Estimated by a model fitted to DFT

cubic LuN (100) covered by tetragonal Si3Ge (110) [diamond structure (100)]; estimated r2SCAN+rVV10; work of separation 1.6 J/m²
tetragonal AgGaS2 (101) covered by tetragonal TiAlN2 (001) [rock salt (100)]; estimated r2SCAN+rVV10 (remark: this method failed a lab check: work of separation); work of separation 1.6 J/m²